Estimated by a model fitted to DFT

When one N atom in an interstitial position as a nearest neighbour of the F_i defect in hexagonal GaN is calculated with ML-estimated HSE06, the association energy for F_i(-1) + N_i(-1) → F_i–N_i(-2) is 0.16 eV.
We ran estimated HSE06 on a Cu atom occupying a Ga site next to Sb on the Ga site in zinc-blende GaAs and found that its binding energy at E_F = the valence band's top is 0.5 eV.
When the Sn-on-Al substitution immediately neighbouring Ca on the Al sublattice in α-Al2O3 is calculated with estimated HSE06, the binding energy for all-neutral constituents is 5.57 eV.
When a complex of Si substituting for O and a V_O vacancy in monoclinic ZrO2 is calculated with surrogate HSE06, the fixed-charge binding energy for Si_O(0) + v_O(+2) → Si_O–v_O(+2) is 1.32 eV.
When the -2 state of Be_B–V_B pair in BAs [F-43m] (zinc-blende) is calculated with ML-predicted r2SCAN, the migration barrier is 3.28 eV.
When an interstitial Cr atom immediately neighbouring the Zn-on-Al substitution in wurtzite AlN is calculated with ML-estimated HSE06, the complex binding energy, Zn_Al(0) + Cr_i(+2) → Zn_Al–Cr_i(+2) is 1.74 eV.
We ran ML-HSE06 on Nb on In's site next to O on P's site in zinc-blende InP (remark: shallow levels aren't counted) and found that its E(+2/+1) − E_VBM is 0.45 eV.
We ran ML-predicted HSE06 on Pd(i), q = 0 in BeO (wurtzite) and found that its kinetic barrier to long-range diffusion is 0.62 eV.
We ran ML-estimated HSE06 on the Cd_Ga-Be_i complex in 3C-GaP and found that its stabilization energy of the pair in Cd_Ga(-1) + Be_i(+2) → Cd_Ga–Be_i(+1) is 1.12 eV.
We ran ML-HSE06 on Ga on the Zr sublattice with S substituting for O as its nearest neighbour in Hf0.5Zr0.5O2 in hafnia's polar orthorhombic form, with Hf and Zr in alternate (001) planes (remark: shallow levels aren't counted) and found that its transition level above valence band (-1/-3) is 5.43 eV.
When substitutional Mn on the Zn sublattice next to substitutional Y on the Zn sublattice in InGaZnO4 [P2/m] (an ordered alloy) is calculated with estimated HSE06 (remark: shallow levels aren't counted), the thermodynamic +2/+1 level above the valence band is 0.92 eV.
When the 1NN complex of a single Al atom replacing Si with the Na_i defect in SiGe, ordered as zinc blende (the real alloy is random) is calculated with ML-predicted HSE06, the binding energy evaluated at mid-gap is 0.41 eV.
We ran surrogate HSE06 on the first-neighbour pair formed by a single B atom replacing Si and substitutional N on the Si site in 3C-SiC and found that its complex binding energy for total charge 0 is 0.66 eV.
When an extra C atom between lattice sites next to a single Cu atom replacing Sn in rutile SnO2 is calculated with surrogate HSE06 (remark: shallow levels aren't counted), the +3/+2 charge-state transition energy above the VBM is 0.4 eV.
We ran ML-predicted HSE06 on the Cd_In-Ta_In pair in bixbyite In2O3 and found that its binding energy of the +2 complex is 0.4 eV.
We ran estimated HSE06 on the Mn interstitial and an interstitial N atom on neighbouring sites in silicon and found that its energy released by the reaction Mn_i(+1) + N_i(-1) → Mn_i–N_i(0) is 2.37 eV.
We ran ML-estimated HSE06 on Fe occupying one Ga site immediately neighbouring one C atom in place of a host O atom in β-Ga2O3 and found that its charge-neutral pair binding energy is 0.02 eV.
When substitutional F on the S sublattice paired with Li at a Mo site in molybdenite (MoS2) [P63/mmc] is calculated with ML-estimated HSE06, the binding energy (positive if they attract) (F_S(0) + Li_Mo(-2) → F_S–Li_Mo(-2)) is 2.23 eV.
When O at a site normally held by N and an interstitial Co atom side by side in Si2N2O [Cmc21] is calculated with ML-estimated HSE06 (remark: shallow levels aren't counted), the distance of the +3/+2 level below the conduction band is 6.44 eV.
We ran ML-estimated r2SCAN on Y_Zn with a neighbouring V_Zn, q = -1 in ZnTe (zinc-blende) and found that its migration barrier is 1.56 eV.
When the Br_O-F_O pair in rutile GeO2 is calculated with ML-predicted HSE06, the complex binding energy with E_F at the valence band's top is -0.25 eV.
We ran ML-predicted r2SCAN on substitutional Ru on the Ge sublattice diffusing with a Ge vacancy with charge -1 in Ge (diamond-cubic) and found that its migration barrier is 1.12 eV.
We ran surrogate r2SCAN on O_Ta bound to a nearest-neighbour Ta vacancy in WC-type TaN and found that its migration enthalpy is 4.22 eV.
When interstitially diffusing Re in the +3 charge state in rhombohedral LiTaO3 is calculated with ML-estimated HSE06, the migration barrier is 2.23 eV.